## Ca1 O3 Zr1 in Pnma, (001)-oriented surface, from the bulk band edges
ML-HSE06 results
ionization energy: 6.98 eV

## K2 O7 S2 in P-1, (001)-oriented surface, from the bulk band edges
ML-HSE06 results
ionization energy: 8.24 eV

## Bi2 Mg1 O6 Ru1 in R-3, (10-11)-oriented surface, from the bulk band edges
ML-r2SCAN results
ionization energy: 3.92 eV

## F5 Fe1 Mg1 in P21/c, (11-1)-oriented surface, from the bulk band edges
ML-r2SCAN+U results
ionization energy: 9.82 eV